AgMg7RbTe8 (P-4m2) was studied in ML-r2SCAN+rVV10 and PBEsol+U, where its electronic permittivity equals 5.6.
Within ML-r2SCAN+U and HSE06, Li4Mn3VP4O16 (Pm) is found to have an electronic permittivity of 2.8.
Within ML-HSE06 hybrid DFT, CoFeSrCs4F11 (P21) is found to have an electronic permittivity of 2.2.
Within ML-HSE06 hybrid DFT, BiAgSe2 (Fd-3m) is found to have an electronic permittivity of 16.